## V5Li3O14 [#2], temperature: 300
ML-r2SCAN+rVV10 results
Tr(κ_L)/3 of the isotopically pure material at 300 K (BTE, r2SCAN functional): 2.0 W/(m K)